Estimates from a network trained on simulations for real and hypothetical materials.

The Sc_Cr + Cr_Sc antisite pair in ScTa3Cr7B18 (No. 65) (charge: 0) was studied in ML-DFT (r2SCAN), where its ΔE for site exchange of a nearby atom pair equals 1.86 eV.
Within ML-DFT-PBEsol, C5Ir (No. 38) is found to have a room-temperature resistivity of 12.6 μΩ-cm.
Within ML-HSE06 + SOC, the InP/Si0.21875Ge0.6875Sn0.09375 interface, (110) orientation, at the in-plane lattice constant of GaAs (remark: this method failed a lab check) is found to have a band offset CBM(Si0.21875Ge0.6875Sn0.09375) − CBM(InP) of 0.02 eV.
Within ML-r2SCAN+rVV10, Na(110) on Mo-ended MoC(0001) (tungsten carbide structure) (remark: this method failed a lab check) is found to have an interfacial work of separation of 1.30 J/m^2.
Within ML-DFT (r2SCAN), the (11-21) surface plane of Sc3Si5 (No. 189) is found to have a surface formation energy of 1.15 J/m^2.
Within ML-r2SCAN+rVV10, 1L ZrS2/RhTe2 is found to have an unrelaxed interfacial cleavage energy of 0.28 J/m^2.
the Al (111)/tetragonal zirconia-structured ZrO2 (101) interface was studied in ML-r2SCAN+rVV10 (remark: this method failed a lab check), where its interfacial work of separation equals 1.11 J/m^2.
Within ML-DFT (r2SCAN), the (001) surface plane of Na6Ce3U3As8S15 (No. 10) is found to have an energy of adsorption of COOH (r²SCAN meta-GGA) of -0.44 eV.
the Ge/GaAs0.25P0.625Sb0.125 interface, (110) orientation, at the in-plane lattice constant of Ge was studied in ML-HSE06 + SOC (remark: this method failed a lab check), where its band offset CBM(GaAs0.25P0.625Sb0.125) − CBM(Ge) equals 0.26 eV.
Within ML-RPBE, the (100) surface of BeSiSb2 (I-42d) is found to have an energy of hydrogen adsorption with the revised Perdew–Burke–Ernzerhof (RPBE) functional of -0.14 eV.
Within ML-DFT (r2SCAN), Zr10Ga3P3 (No. 189) is found to have an E_f of -0.95 eV atom⁻¹.
the cubic CuI (110)/cubic SrZrO3 (110) heterojunction was studied in ML-r2SCAN+rVV10 with HSE06 band edges, where its band offset VBM(CuI) − VBM(SrZrO3) equals 2.39 eV.